# Values estimated by a neural network for known or invented materials (not simulated directly)

crystal, symmetry, case, theory, result
Ir3In5B(10-11) slab, "P6_3/mcm, hexagonal", -, ML-PBEsol, work function Φ 4.33 eV
FeAlNiO4, "Imma, orthorhombic", calculated at 300 K, ML-r2SCAN+U, isotopically pure κph 29.8 W m⁻¹ K⁻¹
AuAsSe, Cm, -, ML-r2SCAN+rVV10, ħω_p 3.21 eV
V5Nb10Ta9Zr12(113) slab, "Amm2, orthorhombic", -, ML-r²SCAN, E_surf 2.12 J m⁻²